compound, space group, theory, bandwidth of hyperbolic dispersion [eV]
Ga4Cu7Pd5, P-4m2, ML-DFT (r2SCAN), 0.000
Pd6CuAl, P4/mmm, ML-DFT (r2SCAN), 0.000
Ti3Nb3Al2, Pmmm, ML-DFT (r2SCAN), 0.000
Ga4IrPt2Rh, P1, ML-DFT (r2SCAN), 0.000
Ni2Co8Zn, C2/m, ML-DFT (r2SCAN), 0.000
ScAuMg5, P4/mmm, ML-DFT (r2SCAN), 0.000
TaIr3Al2, P4/mmm, ML-DFT (r2SCAN), 0.000
BaLuSn2, Pnma, ML-DFT (r2SCAN), 0.000
Ni5As6, Immm, ML-DFT (r2SCAN), 0.000
Ce3Hf3Zn6Fe3Rh2, Cmcm, ML-DFT (r2SCAN), 0.000
Ba3NdIn6Cu8Bi2, Pm, ML-DFT (r2SCAN), 0.000
Zr14NiZn, Amm2, ML-DFT (r2SCAN), 0.000
TiCr2Pt9, C2/m, ML-DFT (r2SCAN), 0.000
PrMgZn3, P42/mmc, ML-DFT (r2SCAN), 0.000
Sc3Mn2VGa4B2Pt5, P4/nmm, ML-DFT (r2SCAN), 0.000
PdIr2Si2, I4/mmm, ML-DFT (r2SCAN), 0.000
Si3Ag6BAu2S10, C2, ML-r²SCAN+rVV10, 0.241
HfSc3CdCu2, C2/m, ML-DFT (r2SCAN), 0.000
YNb2O6, C2/m, ML-r²SCAN+rVV10, 0.894
SGe5Ga2, Immm, ML-DFT (r2SCAN), 0.000
Y2Si3AgAl4, P-4m2, ML-DFT (r2SCAN), 0.000
In2BiTe, R-3m, ML-DFT (r2SCAN), 0.000
Sc6P5, C2/m, ML-DFT (r2SCAN), 0.000
La6As2Nb3S, C2/m, ML-r²SCAN+rVV10, 0.000
Sc2SbAlC, P4/mmm, ML-DFT (r2SCAN), 0.000
BaNbSeGa2, P4/mmm, ML-DFT (r2SCAN), 0.000
VRuMn2, P4/mmm, ML-DFT (r2SCAN), 0.000
MgZn6In, I4/mmm, ML-DFT (r2SCAN), 0.000
W2SiC, R-3m, ML-DFT (r2SCAN), 0.000
Y2Rh3PdGe4, P-4m2, ML-DFT (r2SCAN), 0.000
Nb2Fe3Ni3, Pmmm, ML-DFT (r2SCAN), 0.000
Pd3AlZn, Pmm2, ML-DFT (r2SCAN), 0.000